a CaSi2 contact on diamond(110) was studied in ML-r2SCAN with HSE06 band edges (remark: this method failed a lab check), where its Schottky barrier Φn equals 4.23 eV.
Within ML-r2SCAN with HSE06 band edges, a CoGa3 contact on diamond(100) (remark: this method failed a lab check) is found to have a Schottky barrier Φn of 4.56 eV.
VP4 on Ga2AsP(001) was studied in ML-r2SCAN with HSE06 band edges (remark: this method failed a lab check), where its Schottky barrier Φn equals 1.15 eV.
Within ML-r2SCAN with HSE06 band edges, a HfNi2Si2 contact on InP(100) (remark: this method failed a lab check) is found to have a Schottky barrier Φn of 0.42 eV.
Within ML-r2SCAN with HSE06 band edges, a SrSi contact on N-terminated diamond(111) (remark: this method failed a lab check) is found to have a Schottky barrier Φn of 0.61 eV.
Within ML-r2SCAN with HSE06 band edges, a CuZn contact on Si(110) (remark: this method failed a lab check) is found to have a Schottky barrier Φn of 0.60 eV.
Within ML-r2SCAN with HSE06 band edges, a TiPt8 contact on AlP(001) (remark: this method failed a lab check) is found to have a Schottky barrier Φn of 0.80 eV.
Within ML-r2SCAN with HSE06 band edges, RhTe on 3C-SiC(001) (remark: this method failed a lab check) is found to have a Schottky barrier Φn of 0.56 eV.